Calculated results with some random noise added

- α-quartz SiO$_2$ (P3$_2$21), C at the O position neighboring S at the O position: approximate hybrid DFT (HSE06) (+/0) CTL above the VBM 4.29 eV
- h-BN (P6$_3$/mmc), boron–nitrogen divacancy: approximate hybrid DFT (HSE06) (0/−) CTL above the VBM 1.9 eV